| formula | space group | functional | result |
|---|---|---|---|
| rhombohedral Na<sub>5</sub>Ca<sub>2</sub> | R-3m | ML-r2SCAN | plasma frequency 4.59 eV |
| orthorhombic NiFeGa | Pnma | ML-r2SCAN | plasma frequency 4.71 eV |
| cubic Mn<sub>6</sub>NiPt | F-43m | ML-r2SCAN, from the Fermi surface | mean intraband plasma frequency 2.89 eV |
| hexagonal SrCaZn | P-6m2 | ML-r2SCAN | plasma frequency 3.75 eV |
| Mg5In5Ru2 | I4/mmm | ML-r2SCAN | ħω_p (r²SCAN) 4.15 eV |
| tetragonal Ta<sub>2</sub>NbAu | P4/mmm | ML-r2SCAN | plasma frequency 5.33 eV |
| orthorhombic Y<sub>6</sub>Mg<sub>5</sub>Ag | Cmmm | ML-r2SCAN | plasma frequency 2.93 eV |
| orthorhombic AuGe | Cmcm | ML-r2SCAN | plasma frequency 5.86 eV |
| cubic Sr<sub>2</sub>Zr<sub>3</sub>Al<sub>5</sub>Fe<sub>5</sub>Co<sub>3</sub>Rh<sub>2</sub> | F-43m | ML-r2SCAN | plasma frequency 1.76 eV |
| orthorhombic Ti<sub>3</sub>V<sub>2</sub>AuS<sub>4</sub>O | Pnnm | ML-r2SCAN | plasma frequency 1.71 eV |
| tetragonal Sc<sub>2</sub>FeNi<sub>4</sub>Ga | P4/mmm | ML-r2SCAN | plasma frequency 4.02 eV |
| tetragonal CsSrSi<sub>8</sub>Pt<sub>8</sub> | I422 | ML-r2SCAN | ħω_p (r²SCAN) 2.67 eV |